Ge₂C₉N₁₆ (P6₃/m, #176)
functional: ML-r²SCAN
ε_s: 4.5

K₂MnGaO₅ (Ima2, #46)
functional: ML-r²SCAN+U and HSE06
ε_s: 8

RbTiPo₂ (C2/c, #15)
functional: ML-r²SCAN
ε_s: 9

LaMoO₄ (Cmcm, #63)
functional: ML-r²SCAN+U and HSE06
ε_s: 18

KNaTiF₆ (F-43m, #216)
functional: ML-r²SCAN and HSE06
ε_s: 7

CaAu2F8 (C2/m)
functional: ML-r²SCAN and r²SCAN+rVV10
ε_s: 4.8

Be₂Cd₆Te₇Se (P2₁, #4)
functional: ML-r²SCANh
ε_s: 10

ZnCd₂Te₃ (Cmc2₁, #36)
functional: ML-r²SCAN and r²SCAN+rVV10
ε_s: 10

AgAlSiTe₄ (I-4, #82)
functional: ML-r²SCAN
ε_s: 10

RbS₂AtO₈ (Pm, #6)
functional: ML-r²SCAN
ε_s: 9

LaSnF7 (P21)
functional: ML-r²SCAN0
ε_s: 6.3

LiCa2InS4 (Pmn21)
functional: ML-r²SCAN
ε_s: 8

Mg₂GeO₄ (I4₁/a, #88)
functional: ML-r²SCAN+U and PBEsol+U
ε_s: 8

MgZnZrO₄ (Imma, #74)
functional: ML-r²SCAN and HSE06
ε_s: 17

Ta₃TiS₂O₄ (P4₂, #77)
functional: ML-r²SCAN+U
ε_s: 19

CaAu2(SO4)4 (Fddd)
functional: ML-r²SCAN
ε_s: 6.1

SrSn₃Te₄ (Cmmm, #65)
functional: ML-r²SCAN+rVV10 and PBEsol+U
ε_s: 161

Y(HCO₂)₃ (R3m, #160)
functional: ML-r²SCAN
ε_s: 7

RaMgZnPt₂S₆ (P-1, #2)
functional: ML-r²SCAN
ε_s: 13

YInAg2Se2S2 (P21)
functional: ML-r²SCANh
ε_s: 13

C₁₃H₁₈BrNO (P2₁, #4)
functional: ML-r²SCAN+U, with HSE06's ε∞
ε_s: 3.7

LuYGaSbO₇ (P-1, #2)
functional: ML-r²SCAN
ε_s: 17

K2GeSe3 (P-1)
functional: ML-r²SCAN
ε_s: 8

Mn₂IrPbF₁₂ (I-4, #82)
functional: ML-r²SCAN+U and HSE06
ε_s: 11